Surrogate-model predictions

* CuAu-I ordered InGaAs2, oxygen–niobium complex (O(i)–Nb(Ga)), an ordered alloy: ML-predicted HSE binding energy (positive if they attract) (Nb_Ga(+2) + O_i(0) → Nb_Ga–O_i(+2)) 0.29 eV
* wurtzite ZnO (P6_3mc, hexagonal), vacancy–zirconium complex (VO–ZrZn): estimated HSE binding energy (positive if they attract) (between neutral defects) -0.3 eV
* orthorhombic HfO2 (Pca2_1, orthorhombic), vacancy–tin complex (VO–SnHf): estimated HSE binding energy (positive if they attract) (Sn_Hf(-2) + v_O(0) → Sn_Hf–v_O(-2)) 1.3 eV
* α-quartz GeO2, magnesium–calcium complex (MgGe–CaGe): ML-predicted HSE binding energy (positive if they attract) (Ca_Ge(-2) + Mg_Ge(-1) → Ca_Ge–Mg_Ge(-3)) -0.41 eV
* cubic MgO (Fm-3m, cubic), chlorine–carbon complex (Cl(i)–C(O)): estimated HSE binding energy (positive if they attract) (between neutral defects) 2.17 eV
* cubic InP (F-43m, cubic), gallium–beryllium complex (GaIn–BeIn): estimated HSE binding energy (positive if they attract) (Fermi level at mid-gap) -0.06 eV
* α-Al2O3 (R-3c), Fe on Al's site next to Y on Al's site: ML-HSE binding energy (positive if they attract) (between neutral defects) 0.17 eV
* cubic CeO2, zinc–phosphorus complex (ZnCe–PCe): ML-estimated HSE binding energy (positive if they attract) (P_Ce(+1) + Zn_Ce(0) → P_Ce–Zn_Ce(+1)) 0.92 eV
* B3 AlAs, cobalt–tin complex (Co(i)–Sn(Al)): ML-predicted HSE binding energy (positive if they attract) (Fermi level at the valence band's top) -0.44 eV
* zinc-blende GaP (F-43m), vacancy of Ga next to interstitial Cl: surrogate HSE binding energy (positive if they attract) (between neutral defects) 2.72 eV
* molybdenite (MoS2) (P6_3/mmc, hexagonal), chromium–carbon complex (Cr(i)–C(S)): estimated HSE binding energy (positive if they attract) (C_S(-1) + Cr_i(+1) → C_S–Cr_i(0)) 2.17 eV
* 2H-WSe2 (P63/mmc), As on Se's site next to a vacancy of W: surrogate HSE binding energy (positive if they attract) (Fermi level at mid-gap) 0.38 eV
* wurtzite GaN (P6_3mc, hexagonal), strontium–sulfur complex (SrGa–SN): estimated HSE binding energy (positive if they attract) (S_N(+1) + Sr_Ga(0) → S_N–Sr_Ga(+1)) 0.14 eV
* baddeleyite (ZrO2), carbon–arsenic complex (CZr–AsZr): surrogate HSE binding energy (positive if they attract) (As_Zr(+1) + C_Zr(+3) → As_Zr–C_Zr(+4)) 0.57 eV
* diamond (carbon), arsenic at a substitutional site paired with manganese at a substitutional site: surrogate HSE binding energy (positive if they attract) (As_C(+1) + Mn_C(+1) → As_C–Mn_C(+2)) -1.38 eV
* wurtzite AlN, manganese–iron complex (MnAl–FeAl): surrogate HSE binding energy (positive if they attract) (Fe_Al(0) + Mn_Al(+1) → Fe_Al–Mn_Al(+1)) 0.22 eV